Formula	Space group	System	Theory	Remark	Result
tetragonal MoSi₂(110) deposited on cubic GaSb(110), lattice match 4	-	-	ML-r²SCAN+rVV10 with HSE06 band edges	this method failed a lab check	barrier height ΦBn 0.48 eV
cubic La₂O₃(110)/cubic CsF(100)	-	-	ML-r²SCAN+rVV10 with HSE06 band edges	-	VBO (La₂O₃ relative to CsF) 2.52 eV
Rb2WOCl5	I4mm	-	ML-HSE06	-	estimated band gap 2.75 eV
KNbO₃/PbZrO₃, coherently strained to (001)-oriented KTaO₃	-	-	an ML model of a dielectric-dependent hybrid with spin–orbit coupling	this method failed a lab check	VBO (KNbO₃ relative to PbZrO₃) -0.75 eV
Al₂AsP	P4̄m2	point defect Si_As, growth conditions most conducive to defect formation	ML-r²SCAN with HSE06 band edges	further charges may be stable	formation energy with the Fermi level at midgap 1.03 eV
Sr₃CdTa₂O₉	C2	-	ML-r2SCAN	-	G-modulus 57 GPa
Li₃S₄	C2/m	-	ML-r²SCAN+D4	-	estimated band gap 1.11 eV
Cr₃Ga (100) surface	Pm3̄n	-	ML-r2SCAN	-	WF 4.18 eV
TiSi/6H-SiC(0001) interface	-	-	ML-r2SCAN	-	specific interface energy γi 2.04 J/m2
MgPd₂PtB	P4/mmm	-	ML-r2SCAN	-	bare plasma frequency ωpl 4.58 eV
CrRu2Zn2	I4/mmm	-	ML-r2SCAN	-	G-modulus 82 GPa
NbZn₃/AlAs(110) interface	-	-	ML-r2SCAN	-	specific interface energy γi 1.15 J/m2